Formula	Space group	Case	Theory	Remark	(+1/0) CTL above the VBM [eV]
LuScO3	R-3	Au on Lu's site	ML-HSE06 hybrid DFT	further charges may be stable	1.23
scheelite-type CaWO4	-	W self-interstitial	ML-r2SCAN with HSE06 band edges	further charges may be stable	4.06
rhombohedral BiSbTe3	R3m	Ba on the Te site	ML-HSE06 hybrid DFT	further charges may be stable	0.37
monoclinic Gd2Ge2O7	C2/m	Ge on the Gd site	ML-r2SCAN with HSE06 band edges	further charges may be stable	3.29
orthorhombic TaI2Cl2	Immm	Se on the Cl site	ML-r2SCAN+rVV10 with HSE06 band edges	further charges may be stable	0.51
monoclinic SrNb2S6 (strontium niobium sulfide)	P2_1/c	interstitial H	ML-r2SCAN with HSE06 band edges	further charges may be stable	1.20
rhombohedral BiSc(BO3)2	R-3	Zr on the Sc site	ML-r2SCAN with HSE06 band edges	further charges may be stable	4.10
MgCdSe2	P-4m2	Cd on Se's site	ML-HSE06 hybrid DFT	further charges may be stable	1.90
orthorhombic Rb3In2Sb3 (rubidium indium antimonide)	Cmcm	Sn on the In site	ML-r2SCAN+rVV10 with HSE06 band edges	further charges may be stable	0.57
monoclinic Tl2HfSe3 (thallium hafnium selenide)	P2_1/m	Br on the Se site	ML-r2SCAN+rVV10 with HSE06 band edges	further charges may be stable	0.96
BaTiSe3	Pnma	Se vacancy	ML-DD-RSH-CAM	further charges may be stable	0.69
NaTl2PaS4	P2/m	P on Na's site	ML-r2SCAN+rVV10 with HSE06 band edges	further charges may be stable	1.15
monoclinic B4C	Cm	Al on the C site	ML-HSE06 hybrid DFT	further charges may be stable	1.59
monoclinic Ba2SrB6O12	C2/c	Cl on the O site	ML-r2SCAN with HSE06 band edges	further charges may be stable	4.42
AgScTe2	P-3m1	interstitial Te	ML-HSE06 hybrid DFT	further charges may be stable	0.05
tetragonal Sr2CaBN3	P4/mmm	O on the N site	ML-HSE06 hybrid DFT	further charges may be stable	1.67
triclinic N20H14O2	P-1	O vacancy	ML-r2SCAN+rVV10 with HSE06 band edges	further charges may be stable	0.99
rhombohedral MgGeTe2	R-3m	Cl on the Te site	ML-r2SCAN+rVV10 with HSE06 band edges	further charges may be stable	0.59
GeS2	P42/nmc	N on S's site	ML-r2SCAN+rVV10 with HSE06 band edges	further charges may be stable	0.74
cubic GaSb (gallium antimonide)	F-43m	Si on the Ga site	ML-r2SCAN+rVV10 with HSE06 band edges	further charges may be stable	0.88
tetragonal CuZn2GaSe4 (copper zinc gallium selenide)	I-42m	Si on the Ga site	ML-r2SCAN with HSE06 band edges	further charges may be stable	1.78
tetragonal ZnBe2N2 (zinc beryllium nitride)	I4/mmm	N on the Be site	ML-r2SCAN with HSE06 band edges	further charges may be stable	1.23
triclinic Y5GaSiS2O9	P-1	O vacancy	ML-DD-RSH-CAM	further charges may be stable	3.10
hexagonal LiVO2 (lithium vanadium oxide)	P6_3/mmc	Cl on the O site	ML-HSE06 hybrid DFT	further charges may be stable	1.42
orthorhombic CoB4O7	Cmcm	O self-interstitial	ML-DD-RSH-CAM	further charges may be stable	2.09
cubic NaY3F10 (sodium yttrium fluoride)	Fm-3m	Y self-interstitial	ML-HSE06 hybrid DFT	further charges may be stable	8.20
ZnSnAs2	I-42d	interstitial As	ML-HSE06 hybrid DFT	further charges may be stable	0.57
tetragonal ordered CoFe2Te0.5Se2.5	P-42c	Te self-interstitial	ML-DD-RSH-CAM	further charges may be stable	0.69
rhombohedral Cd3(AsO4)2	R-3m	W on the As site	ML-HSE06 hybrid DFT	further charges may be stable	3.40
Sr3Ga2P4	P-1	Fe on P's site	ML-HSE06 hybrid DFT	further charges may be stable	0.23
orthorhombic ScTaO4 (scandium tantalum oxide)	Pnc2	Mg on the O site	ML-HSE06 hybrid DFT	further charges may be stable	4.53
orthorhombic SrLaAuO3 (strontium lanthanum gold oxide)	Pmma	O on the Au site	ML-DD-RSH-CAM	further charges may be stable	1.45